Crystal, Symmetry, Method, E_ads(H) from RPBE [eV]
B2 Co5 N1(001) surface, I4/mcm, ML-RPBE, -0.31